{"compound": "interface of PbZrxTi1−xO3 (x = 0.75) with PbSnxTi1−xO3 (x = 0.25), coherently strained to (001)-oriented SrTiO3", "method": "an ML model of a dielectric-dependent hybrid+SOC", "remark": "this method failed a lab check", "hole barrier from the first layer into the second [eV]": 0.02}
{"compound": "interface of AgNbO3 with Ba0.5Sr0.5Hf0.25Ti0.75O3, coherently strained to (001)-oriented LaAlO3", "method": "an ML model of a dielectric-dependent hybrid+SOC", "remark": "this method failed a lab check", "hole barrier from the first layer into the second [eV]": 1.00}
{"compound": "interface of SrHfO3 with BaxCa1−xHfO3 (x = 0.5), coherently strained to (001)-oriented LaScO3", "method": "an ML model of a dielectric-dependent hybrid+SOC", "remark": "this method failed a lab check", "hole barrier from the first layer into the second [eV]": 0.01}
{"compound": "SrTi0.75Ge0.25O3/AgTaO3 on KNbO3(001)", "method": "an ML model of a dielectric-dependent hybrid+SOC", "remark": "this method failed a lab check", "hole barrier from the first layer into the second [eV]": -0.31}